Compound & Space group & Functional & Estimated band gap E$_g$ [eV] \\
\hline
Cu$_{20}$Zn$_3$Ca$_7$O$_{40}$ & P3m1 & ML-HSE06 & 1.48 \\
Ag$_4$Hg$_2$Ge$_2$Te$_3$WSe$_7$ & P1 & ML-HSE06 & 0.85 \\